Predictions of a model fitted to DFT for known or invented materials:

compound & symmetry & theory & intrinsic resistivity at 300 K [micro-ohm cm] \\
\hline
Ga$_{4}$CrGe & P4/mmm, #123 & ML-PBEsol + SOC & 42.4 \\
Mo$_{2}$Ga$_{2}$Zr$_{7}$C$_{7}$ & Amm2, #38 & ML-DFT (PBEsol) & 48 \\
HfPtCuIn & F-43m & ML-DFT (r2SCAN) & 36.7 \\
PdMg$_{2}$Sr & Cmcm, #63 & ML-DFT (r2SCAN) & 16.6 \\
Zr$_{9}$Te$_{2}$ & Pbam, #55 & ML-PBEsol + SOC & 214 \\
Cu$_{14}$Y$_{21}$La$_{3}$Ba$_{2}$ & Cmmm, #65 & ML-DFT (r2SCAN) & 132 \\
AgPt$_{5}$P & P4/mmm, #123 & ML-DFT (r2SCAN) & 16.8 \\
Pt$_{6}$Hg$_{6}$Dy$_{3}$La & Pmmm, #47 & ML-DFT (PBEsol) & 27.0 \\
La$_{3}$Nb$_{2}$Si$_{3}$Sn$_{2}$O$_{5}$ & Cm, #8 & ML-DFT (PBEsol) & 50 \\
Sc$_{8}$In$_{7}$Si$_{6}$Ge$_{6}$Rh$_{7}$ & R3m, #160 & ML-PBEsol + SOC & 76 \\
Mo$_{3}$GaN$_{5}$ & Pna2$_{1}$, #33 & ML-PBEsol + SOC & 63 \\
Zr3Rh2Zn & P4/mmm & ML-DFT (r2SCAN) & 42.8 \\
Ga$_{3}$Sc$_{4}$Y$_{2}$Si$_{3}$ & P2$_{1}$/m, #11 & ML-DFT (PBEsol) & 69 \\
Ni$_{4}$Sr$_{2}$GeP$_{3}$ & P4mm, #99 & ML-DFT (r2SCAN) & 31.6 \\
Zn$_{3}$Ta & P$\bar{3}$c1, #165 & ML-DFT (r2SCAN) & 17.2 \\
Ba4Cu5As4Pt & Pm-3m & ML-DFT (r2SCAN) & 38.7 \\
PtErGe & P6$_{3}$/mmc, #194 & ML-DFT (r2SCAN) & 33.2 \\
Pb$_{2}$TiZr$_{8}$N$_{6}$ & P3m1, #156 & ML-DFT (r2SCAN) & 35.6 \\
Y$_{5}$O$_{6}$ & C2/m, #12 & ML-DFT (r2SCAN) & 40.4 \\
AgFe$_{4}$Ta & F$\bar{4}$3m, #216 & ML-DFT (r2SCAN) & 33.4 \\
Zn$_{7}$Cu$_{6}$ & Immm, #71 & ML-DFT (PBEsol) & 5.8 \\
Fe$_{2}$Sc$_{4}$YLaC$_{7}$ & P4/mmm, #123 & ML-DFT (r2SCAN) & 63 \\
TeSb & P6$_{3}$/mmc, #194 & ML-DFT (PBEsol) & 25.5 \\
Sc$_{3}$Ta$_{4}$Co$_{5}$B$_{6}$Ir$_{9}$ & I4mm, #107 & ML-DFT (r2SCAN) & 42.6 \\